ML-r²SCAN and r²SCAN+rVV10 gives CsYMgCl₆ (#149) a static relative permittivity of 5.37.

ML-DFT-r2SCAN gives Cs₂LiAlF₆ (#2) a static relative permittivity of 7.0.

ML-r²SCAN+U and HSE06 predicts that LiCrBO₃(OH) (#2) has a static relative permittivity of 8.5.

ML-r²SCAN and r²SCAN+rVV10 predicts that Ba₂In₂Se₅ (#91) has a static relative permittivity of 12.9.

ML-r²SCANh gives GeTa(PO₄)₃ (#161) a static relative permittivity of 7.9.

ML-r²SCAN+U and HSE06 predicts that Sr₂MnB₆O₁₂ (#148) has a static relative permittivity of 7.3.

ML-DFT-r2SCAN predicts that NaZn2InTe4 (Cm) has a static relative permittivity of 11.0.

ML-DFT-r2SCAN gives Ti2SiN4 (P-42m) a static relative permittivity of 17.5.

ML-DFT-r2SCAN predicts that HGaSi2O6 (C2/c) has a static relative permittivity of 7.2.

ML-DFT-r2SCAN gives ScInSiS₄ (#82) a static relative permittivity of 18.7.

ML-PBEsol+U predicts that MgInO₃ (#63) has a static relative permittivity of 18.2.

ML-r²SCANh predicts that Ra₇Ba₂₅O₃₂ (#221) has a static relative permittivity of 55.1.

ML-DFT-r2SCAN predicts that Ba₅Ta₄O₁₅ (#164) has a static relative permittivity of 42.4.

ML-r²SCANh gives Cd3Se2S (Cc) a static relative permittivity of 9.2.

ML-r²SCAN and r²SCAN+rVV10 gives VO(PO4) (P4/n) a static relative permittivity of 11.8.

ML-DFT-r2SCAN gives ZnPuF6 (Fm-3m) a static relative permittivity of 6.9.

ML-r²SCAN and r²SCAN+rVV10 predicts that Hf3Tl6Si2PbO15 (R-3) has a static relative permittivity of 28.5.

ML-r²SCAN and r²SCAN+rVV10 predicts that SrAgSbSe₃ (#11) has a static relative permittivity of 57.5.

ML-r²SCAN and r²SCAN+rVV10 gives AgAl5S8 (P-42m) a static relative permittivity of 7.1.

ML-r²SCAN and HSE06 gives Mg14CoFeO16 (P-31m) a static relative permittivity of 10.3.

ML-DFT-r2SCAN gives La₂Nd₄Ti₆O₂₁ (#164) a static relative permittivity of 99.

ML-DFT-r2SCAN gives KYbAl₃Mo₂O₁₃ (#2) a static relative permittivity of 9.2.

ML-r²SCAN and r²SCAN+rVV10 predicts that ordered Cd₀.₅Mg₀.₅Se (#122) has a static relative permittivity of 8.0.

ML-r²SCANh predicts that PbTm₂S₄ (#62) has a static relative permittivity of 42.0.